CsTm$_{2}$Cu$_{2}$Sn (I4/mmm) by ML-r²SCAN -> room-temperature resistivity 48 μΩ cm
MnMoP (Pnma) by ML-r²SCAN -> formation energy -0.5 eV/atom
SrCdCl2 (R-3m) by ML-r2SCAN+rVV10 -> electron effective mass m* 0.5 m_e
CaMg$_{3}$PbO$_{5}$ (R3m) by ML-r2SCAN+U -> shear elastic modulus 73 GPa